# Machine-learning estimates for real and hypothetical materials (not simulated directly)

ML-r2SCAN+U run on CaCoSn2O6 (space group C2/c), neutral oxygen monovacancy, O-rich chemical potentials finished: ΔEf = 3.42 eV
an ML model of a dielectric-dependent hybrid+SOC run on β-AlIn0.25Ga0.75O3/β-In0.25Ga1.75O3 on β-AlIn0.5Ga0.5O3(010) (remark: this method failed a lab check) finished: conduction band lineup (β-In0.25Ga1.75O3 measured from β-AlIn0.25Ga0.75O3) = -0.81 eV
ML-DFT (r2SCAN) run on Ca2Pd2Ba (space group R-3m) finished: estimated band-gap energy = 0.00 eV
ML-r2SCAN with HSE06's shift run on Hf-Ta-O-N glass (cation ratio Hf:Ta = 77:23, N/(N+O) = 0.35) (remark: a learned potential made the glass; this method failed a lab check) finished: estimated Eg (Tauc) = 3.41 eV